| Formula | Functional | Remark | Work of separation [J/m²] |
|---|---|---|---|
| bilayer FeBr2 | ML-r2SCAN+rVV10 | this method failed a lab check | 0.214 |
| bilayer ZrTeSe | ML-r2SCAN+rVV10 | this method failed a lab check | 0.295 |
| bilayer Sb3Cl8 | ML-r2SCAN+rVV10 | this method failed a lab check | 0.222 |
| bilayer ScAgP2Se6 | ML-r2SCAN+rVV10 | this method failed a lab check | 0.253 |
| bilayer MoCu2Se4 | ML-r2SCAN+rVV10 | this method failed a lab check | 0.316 |
| bilayer Hf3Te4 | ML-r2SCAN+rVV10 | this method failed a lab check | 0.384 |
| bilayer LuOBr | ML-r2SCAN+rVV10 | this method failed a lab check | 0.272 |
| bilayer Nb3TeI7 | ML-r2SCAN+rVV10 | this method failed a lab check | 0.259 |
| bilayer MgTl2Se4 | ML-r2SCAN+rVV10 | this method failed a lab check | 0.275 |
| bilayer CrHI | ML-r2SCAN+rVV10 | this method failed a lab check | 0.248 |
| bilayer MoGeTeO6 | ML-r2SCAN+rVV10 | this method failed a lab check | 0.522 |
| bilayer LiTa2S4 | ML-r2SCAN+rVV10 | this method failed a lab check | 0.395 |